Estimates, from a fitted model

For each compound: ML-estimated formation enthalpy [eV/atom]; ML-estimated Debye temperature [K]
Sn2P, -0.13 248
Mn3Fe6Cu2S2O20, -1.7 438
Tb3H3Ir2O10, -2.2 362
Tl9Pb2Br13, -0.9 108
Mg2Si3O8, -3.1 772
Ni0.98Zn0.02O, -1.3 593
Cs3V3Sb6PtO26, -1.8 332
CaSc2F8, -4.2 468
Ho6WS12, -2.0 283
Cs3Rb(MoO4)2, -2.2 190
Mg0.44Ge0.56Pt2, -0.59 247
Cl2O5, -0.03 206
Rh4P5 (space group C2/m), -0.67 436
FeI3 (space group C2/m), -0.30 118
InOs, 0.17 263
Mg0.68Cd0.32O, -2.5 587